Surrogate-model predictions

surrogate r²SCAN+rVV10 gives a film of MoO2(100) (P4_2/mnm) on NdCd(100) (Pm-3m) a work of separation of 3.4 J/m².
surrogate r²SCAN+rVV10 predicts that a film of Hf5Si3(10-11) (P6_3/mcm) on WTe2(001) (Pmn2_1) has a work of separation of 1.3 J/m².
surrogate r²SCAN+rVV10 gives a film of BaCu2Se2(101) (Pnma) on GeSb2Te4(0001) (R-3m) a work of separation of 0.4 J/m².
surrogate r²SCAN+rVV10 predicts that a film of Ho(10-10) (P6_3/mmc) on BN(0001) (P6_3/mmc) (remark: this method failed a lab check: work of separation) has a work of separation of 0.4 J/m².
surrogate r²SCAN+rVV10 gives P-6m2 ZrTe(10-10) on Fm-3m ThP(100) a work of separation of 0.8 J/m².
surrogate r²SCAN+rVV10 predicts that P-6m2 MoC(10-10) on P63/mmc InGaO3(11-20) (remark: this method failed a lab check: work of separation) has a work of separation of 1.8 J/m².
surrogate r²SCAN+rVV10 predicts that P-6m2 MoP(10-11) on P4/mmm TiAl(101) has a work of separation of 3.9 J/m².
surrogate r²SCAN+rVV10 gives a film of RbCl(100) (Fm-3m) on Ba2ZnN2(001) (I4/mmm) a work of separation of 0.3 J/m².